Estimates from a network trained on simulations for possibly hypothetical materials

compound	space group	theory	distance to the next valence band of its spin [eV]
rhombohedral SrFe2O(BO3)2	R32	ML-r2SCAN+U	0.013